Approximate values from a learned model for known or invented materials.

LiEr3Hg2 (space group Cmmm) was studied in ML-r²SCAN, where its B/G equals 2.06.

orthorhombic Ca5Bi4Te (space group Immm) was studied in ML-r²SCAN+rVV10, where its ρλ equals 28.0 ×10⁻¹⁶ Ω m².

Within ML-r²SCAN+rVV10, ScNi2(100) (Fd-3m) on Cr5B3(101) (I4/mcm) is found to have a shortest distance across the interface of 2.01 Å.

Within ML-r²SCAN, NdBO3 (space group P-1) is found to have a T_D derived from the average phonon frequency of 957 K.